Within ML-r2SCAN meta-GGA, the (10-1) surface of Tm15S22 in C2 is found to have a vacuum work function of 3.67 eV.
Within ML-r2SCAN, quasi-harmonic to first order, ZnSr4Se5 in R3m, No. 160 is found to have a r²SCAN orientation-averaged coefficient of linear thermal expansion at 300 K of 12.7 ppm/K.
the GaAsP (P content 37.5%)–InAlAs (In content 12.5%) heterointerface, (001) orientation, at the in-plane lattice constant of Si0.25Ge0.75 was studied in ML-HSE06+SOC (remark: this method failed a lab check), where its conduction band step from GaAs0.625P0.375 to In0.125Al0.875As equals -0.12 eV.
Within an ML model of a dielectric-dependent hybrid+SOC, the K0.5Ag0.5NbO3–Ca0.5Pb0.5HfO3 heterointerface, (001) orientation, at the in-plane lattice constant of KTa0.5Nb0.5O3 (remark: this method failed a lab check) is found to have a valence band step from Ca0.5Pb0.5HfO3 to K0.5Ag0.5NbO3 of -0.71 eV.